These calculated values have been blurred a little, so none is exact.

For a Ga-for-Hf substitution adjacent to a Ga-for-Hf substitution in monoclinic HfZrO4 (hafnium zirconate) (Pc, No. 7, chemically ordered alloy) (remark: the host may rearrange around Ga_Hf–Ga_Hf(0)), approximate hybrid DFT (HSE06) gives the metastable acceptor level (0/−1) below E_c as 3.50 eV.
Modelling a P-for-Si substitution in sinoite (disilicon dinitride oxide) (remark: some electrons of P_Si(-3) may be the host's own) with approximate hybrid DFT (HSE06), one finds that the metastable triple acceptor level (−2/−3) below E_c is about 1.13 eV.
The metastable double acceptor level (−1/−2) below E_c that approximate hybrid DFT (HSE06) assigns to F on O's site next to Y on Hf's site in HfSiO4 (I41/amd) (remark: the host may rearrange around F_O–Y_Hf(-2)) is 2.51 eV.
[approximate hybrid DFT (HSE06)] The metastable acceptor level (0/−1) below E_c for Ba on Hf's site next to Mg on Hf's site in monoclinic HfO2 (P21/c) (remark: the host may rearrange around Ba_Hf–Mg_Hf(0)) is about 4.16 eV.
Entry for Ca on Zr's site next to Nb on Zr's site in monoclinic ZrO2 (P21/c): approximate hybrid DFT (HSE06) metastable acceptor level (0/−1) below E_c = about 4.6 eV.
Result for a F vacancy adjacent to a H interstitial in cubic CaF2 (calcium difluoride) (Fm-3m, No. 225) (remark: the atom fills the vacancy), approximate hybrid DFT (HSE06) level, metastable donor level (+1/0) below E_c: about 6.31 eV.
If you need the metastable double acceptor level (−1/−2) below E_c for a Ge-for-La substitution adjacent to a La vacancy in hexagonal lanthanum(III) oxide (P-3m1, No. 164) (remark: Ge_La–v_La can rearrange into a lower defect), approximate hybrid DFT (HSE06) gives about 4.5 eV.
For the metastable triple donor level (+3/+2) below E_c of Nb on Hf's site next to S on O's site in monoclinic HfO2 (P21/c) (remark: a level of Nb_Hf–S_O may be missing), approximate hybrid DFT (HSE06) yields 4.2 eV.
Our approximate hybrid DFT (HSE06) estimate of the metastable transition level (+7/+6) below E_c for a C-for-O substitution adjacent to a F-for-O substitution in bixbyite indium sesquioxide (remark: C_O–F_O(+7) may not be converged) is 0.95 eV.
Approximate hybrid DFT (HSE06) | an Al-for-Zr substitution adjacent to a H interstitial in monoclinic zirconium oxide (P21/c, No. 14) | metastable double acceptor level (−1/−2) below E_c | about 2.2 eV
The predicted metastable acceptor level (0/−1) below E_c for Al on Hf's site next to Al on Hf's site in monoclinic HfO2 (P21/c), using approximate hybrid DFT (HSE06), is 3.70 eV.
Note that the approximate hybrid DFT (HSE06) metastable double acceptor level (−1/−2) below E_c for In on Hf's site next to Sr on Hf's site in monoclinic HfO2 (P21/c) (remark: the host may rearrange around In_Hf–Sr_Hf(-1)) is 3.70 eV.
Q: What is the approximate hybrid DFT (HSE06) metastable acceptor level (0/−1) below E_c for a Sn-for-In substitution adjacent to an In vacancy in monoclinic InGaZnO4 (indium gallium zinc oxide) (P2/m, No. 10, chemically ordered alloy)? A: 2.08 eV.
For an Al-for-La substitution adjacent to a Si-for-La substitution in A-type lanthanum(III) oxide, the metastable donor level (+1/0) below E_c at the approximate hybrid DFT (HSE06) level of theory is -0.46 eV.
According to approximate hybrid DFT (HSE06), the metastable transition level (−3/−4) below E_c for a Si-for-Hf substitution adjacent to interstitial O in orthorhombic HfO2 (hafnium dioxide) (Pca21, No. 29) (remark: some electrons of Si_Hf–O_i(-4) may be the host's own) equals about 0.63 eV.
